Predictions of a model fitted to DFT for possibly hypothetical materials.

SrGaS3 (P-1), (113) surface by ML-DFT (r2SCAN) => IP 5.37 eV
TlBr2F (P4/mmm), (110) surface by ML-r2SCAN+rVV10 => IP 7.54 eV
NaBeVO4 (I-4), (213) surface by ML-DFT (r2SCAN) => IP 7.12 eV
iron oxyfluoride(01-15) surface (#166) by ML-DFT (r2SCAN) => IP 7.06 eV
NaGe2Br5(021) surface (#5) by ML-r2SCAN+rVV10 => IP 6.20 eV
YFeGeO5(110) surface (#15) by ML-DFT (r2SCAN) => IP 6.12 eV
BaSrMgSbAs(100) surface (#36) by ML-r2SCAN+rVV10 => IP 3.80 eV
La3CoGa2O9(0001) surface (#164) by ML-r2SCAN+U => IP 5.27 eV
CdS2 (Pbca), (210) surface by ML-DFT (r2SCAN) => IP 5.36 eV
SrInIO6 (P-31c), (10-10) surface by ML-DFT (r2SCAN) => IP 6.36 eV
Na2Te3(011) surface (#62) by ML-DFT (r2SCAN) => IP 4.42 eV
LiGaGe2Si5As2(001) surface (#11) by ML-r2SCAN+rVV10 => IP 3.37 eV
RbPrO2 (R-3m), (10-14) surface by ML-DFT (r2SCAN) (remark: 4f levels left out) => IP 3.61 eV
Sc3AlTe6(110) surface (#36) by ML-r2SCAN+rVV10 => IP 5.33 eV
Rb6As2TeSe3O4 (P-1), (010) surface by ML-DFT (r2SCAN) => IP 3.91 eV
MnFeIn2O6 (Pnma), (210) surface by ML-DFT (r2SCAN) => IP 5.51 eV
Ba3ZnON2(100) surface (#123) by ML-r2SCAN+rVV10 => IP 2.00 eV
BaCeO3 (Pnma), (001) surface by ML-DFT (r2SCAN) => IP 5.00 eV
SrMgAs2O7 (P21/c), (10-4) surface by ML-DFT (r2SCAN) => IP 7.28 eV
LaCrSe3(011) surface (#62) by ML-r2SCAN+rVV10 => IP 5.18 eV
As2SeS2(011) surface (#71) by ML-r2SCAN+rVV10 => IP 5.51 eV
langasite Ba3Fe3TaSi2O14(10-10) surface by ML-DFT (r2SCAN) => IP 5.19 eV
PbIn2Se4(100) surface (#62) by ML-r2SCAN+rVV10 => IP 5.59 eV
CoP4O12(100) surface (#4) by ML-DFT (r2SCAN) => IP 8.63 eV